Estimated by a model fitted to DFT

Formula & Theory & Remark & Work of separation [J/m^2] \\
\hline
Fm-3m Ag(111) on Pnma Ni3B(001) & surrogate r²SCAN+rVV10 & - & 2.76 \\
P4/mbm Ta3B2(100) on Pm-3m NdHg(110) & surrogate r²SCAN+rVV10 & - & 2.97 \\
Bi$_2$Ru$_2$O$_7$ (100) (Fd$\bar{3}$m) grown on ScS (100) (Fm$\bar{3}$m) & surrogate r²SCAN+rVV10 & - & 2.03 \\
IrO$_2$ (100) (P4$_2$/mnm) grown on AlGaAs$_2$ (112) (P$\bar{4}$m2) [zincblende (110)] & surrogate r²SCAN+rVV10 & this method failed a lab check: work of separation & 2.11 \\
Er (10$\bar{1}$0) (P6$_3$/mmc) grown on KBr (110) (Fm$\bar{3}$m) & surrogate r²SCAN+rVV10 & this method failed a lab check: work of separation & 0.48 \\
R-3m B13C2(01-12) on Cmc21 Ca3Ti2O7(100) & surrogate r²SCAN+rVV10 & this method failed a lab check: work of separation & 1.89 \\
Li$_3$As (0001) (P6$_3$/mmc) grown on ZnS (10$\bar{1}$0) (P6$_3$mc) [4H polytype] & surrogate r²SCAN+rVV10 & - & 0.71 \\
Ca (001) on Ga-terminated Ti$_2$GaC (0001) (211 MAX structure) & surrogate r²SCAN+rVV10 & this method has passed no lab check, and failed one on pairs that react & 1.94 \\